{"compound": "Zr2Ti4FeIr13W2", "space_group": "Cmm2", "method": "ML-r2SCAN meta-GGA", "ħω_p [eV]": 2.69}
{"compound": "BaPdPt", "space_group": "Imma, #74", "method": "ML-r2SCAN meta-GGA", "ħω_p [eV]": 2.69}